ML estimates for known or invented materials (not calculations):

NiPt [Pm-3m] by ML-r²SCAN, quasi-harmonic to first order → mean linear thermal expansion coefficient at room temperature from r2SCAN 12 ppm/°C
Ti<sub>6</sub>WO<sub>15</sub> [P2<sub>1</sub>/m] by ML-r²SCAN, quasi-harmonic to first order → mean linear thermal expansion coefficient at room temperature from r2SCAN 7 ppm/°C
Ba4Ta2CrFeO12 [P-1] by ML-r²SCAN+U → direction-averaged coefficient of linear thermal expansion (CLTE) at room temperature 10 ppm/°C
AgCuMgSiS<sub>4</sub> [I-4] by ML-r2SCAN → direction-averaged coefficient of linear thermal expansion (CLTE) at room temperature 8 ppm/°C
Mg<sub>2</sub>AgB<sub>2</sub> [R-3m] by ML-r2SCAN → direction-averaged coefficient of linear thermal expansion (CLTE) at room temperature 14 ppm/°C
Zr<sub>4</sub>Co<sub>2</sub>Zn<sub>5</sub> [P2/m] by ML-r²SCAN, quasi-harmonic to first order → mean linear thermal expansion coefficient at room temperature from r2SCAN 12 ppm/°C
LaAgOS [Pcca] by ML-r²SCAN, quasi-harmonic to first order → mean linear thermal expansion coefficient at room temperature from r2SCAN 14 ppm/°C
ZnFeAlO4 [Imma] by ML-r2SCAN → direction-averaged coefficient of linear thermal expansion (CLTE) at room temperature 6 ppm/°C
LiTl(SeO<sub>4</sub>)<sub>2</sub> [C222] by ML-r²SCAN, quasi-harmonic to first order → mean linear thermal expansion coefficient at room temperature from r2SCAN 18 ppm/°C
MnNi<sub>4</sub> [I4/m] by ML-r²SCAN, quasi-harmonic to first order → mean linear thermal expansion coefficient at room temperature from r2SCAN 12 ppm/°C
ZrNi<sub>8</sub>SnAs<sub>4</sub> [P4/nmm] by ML-r²SCAN, quasi-harmonic to first order → mean linear thermal expansion coefficient at room temperature from r2SCAN 14 ppm/°C
GePdO<sub>2</sub> [R-3m] by ML-r²SCAN+U → direction-averaged coefficient of linear thermal expansion (CLTE) at room temperature 7 ppm/°C
ThB<sub>4</sub> [P4/mbm] by ML-r2SCAN → direction-averaged coefficient of linear thermal expansion (CLTE) at room temperature 6 ppm/°C
Zn<sub>5</sub>Sn<sub>2</sub>Ge<sub>3</sub>Sb<sub>10</sub> [P-1] by ML-r²SCAN+rVV10 → direction-averaged coefficient of linear thermal expansion (CLTE) at room temperature 7 ppm/°C
Er<sub>3</sub>Mn<sub>6</sub>Mo<sub>9</sub>W<sub>2</sub> [P4<sub>2</sub>/mnm] by ML-r²SCAN, quasi-harmonic to first order → mean linear thermal expansion coefficient at room temperature from r2SCAN 7 ppm/°C
TlSc<sub>3</sub>S<sub>5</sub> [C2/m] by ML-r2SCAN → direction-averaged coefficient of linear thermal expansion (CLTE) at room temperature 14 ppm/°C
Ta<sub>7</sub>Ga<sub>5</sub>Pt<sub>24</sub> [P4/mmm] by ML-r²SCAN, quasi-harmonic to first order → mean linear thermal expansion coefficient at room temperature from r2SCAN 8 ppm/°C
Ti<sub>3</sub>Pd<sub>5</sub> [P4/mmm] by ML-r²SCAN, quasi-harmonic to first order → mean linear thermal expansion coefficient at room temperature from r2SCAN 11 ppm/°C
Ba<sub>3</sub>Si<sub>6</sub>O<sub>12</sub>N<sub>2</sub> [P-3] by ML-r2SCAN → direction-averaged coefficient of linear thermal expansion (CLTE) at room temperature 9 ppm/°C
PdRhVS<sub>4</sub> [Imma] by ML-r²SCAN+rVV10, quasi-harmonic to first order → mean linear thermal expansion coefficient at room temperature from r2SCAN 8 ppm/°C
Sn<sub>2</sub>Ge [Pnna] by ML-r²SCAN, quasi-harmonic to first order → mean linear thermal expansion coefficient at room temperature from r2SCAN 7 ppm/°C
K3Na3Sb2 [P-3m1] by ML-r²SCAN+rVV10, quasi-harmonic to first order → mean linear thermal expansion coefficient at room temperature from r2SCAN 34 ppm/°C
SrLa<sub>2</sub>ZrO<sub>6</sub> [R3] by ML-r2SCAN → direction-averaged coefficient of linear thermal expansion (CLTE) at room temperature 7 ppm/°C
Ac<sub>2</sub>HgO<sub>4</sub> [C2/m] by ML-r2SCAN → direction-averaged coefficient of linear thermal expansion (CLTE) at room temperature 9 ppm/°C
Sr<sub>6</sub>Mg<sub>2</sub>P [P2<sub>1</sub>/c] by ML-r²SCAN, quasi-harmonic to first order → mean linear thermal expansion coefficient at room temperature from r2SCAN 19 ppm/°C
V<sub>3</sub>Pt [I4/mmm] by ML-r2SCAN → direction-averaged coefficient of linear thermal expansion (CLTE) at room temperature 8 ppm/°C
Al<sub>2</sub>SiTe [I-42d] by ML-r²SCAN, quasi-harmonic to first order → mean linear thermal expansion coefficient at room temperature from r2SCAN 6 ppm/°C
Li<sub>4</sub>Ca<sub>3</sub>Si<sub>2</sub>N<sub>6</sub> [C2/m] by ML-r²SCAN, quasi-harmonic to first order → mean linear thermal expansion coefficient at room temperature from r2SCAN 12 ppm/°C
NbON [P1] by ML-r²SCAN, quasi-harmonic to first order → mean linear thermal expansion coefficient at room temperature from r2SCAN 5 ppm/°C
SrLaNiRuO6 [Cm] by ML-r²SCAN, quasi-harmonic to first order → mean linear thermal expansion coefficient at room temperature from r2SCAN 8 ppm/°C
Al<sub>23</sub>Cr<sub>23</sub>C<sub>12</sub> [Fm-3m] by ML-r²SCAN, quasi-harmonic to first order → mean linear thermal expansion coefficient at room temperature from r2SCAN 9 ppm/°C
AgZn2GaSe4 [Pmn21] by ML-r2SCAN → direction-averaged coefficient of linear thermal expansion (CLTE) at room temperature 8 ppm/°C